Estimates, from a fitted model

# ML-estimated C_13 [GPa]; ML-estimated enthalpy of formation from the elements [eV per atom]
Ti0.02Zr0.98O2 87, -3.79
Os0.99Ru0.01 221, -0.04
LaBi0.1Ni0.9O3 126, -2.51